Compound  Space group  Case  Method  Result
In₇Ga₂₄BN₃₂  P-43m  -  ML-r2SCAN  electron effective mass 0.160 m_0
CdSeO3  Pnma  (101) surface, from the bulk band edges  ML-r2SCAN+U  ionization potential 6.63 eV